formula & space group & theory & result \\
\hline
PdCl2 & Pnnm & ML-DFT-r2SCAN & cohesive energy 2.87 eV/atom \\
Y2GaRh3 & Fmmm, no. 69 & ML-DFT-r2SCAN & reflectance (650 nm) 56.2 % \\
Y2Pt4Ge3Ga & P-4m2, no. 115 & ML-DFT-r2SCAN & reflectance (650 nm) 53.7 % \\
Hf2TiCo4Sb4 & I-42m, no. 121 & ML-DFT-r2SCAN & elastic constant (C11) 239 GPa \\
LaYInCu4Pt & P63/mmc & ML-DFT-r2SCAN & formation energy with spin-orbit coupling -0.44 eV/atom \\
Mg2ZrPd & F-43m & ML-DFT-r2SCAN & states at the Fermi level 0.188 per eV per atom \\
NaLiGe2Ir2Ru2 & Cmcm, no. 63 & ML-DFT-r2SCAN & interband ε2 (2 eV) 15.2 \\
HfZr7UGa16Cu8Pt7 & P-1, no. 2 & ML-DFT-r2SCAN & resistivity times mean free path 34.7 ×10⁻¹⁶ Ω m² \\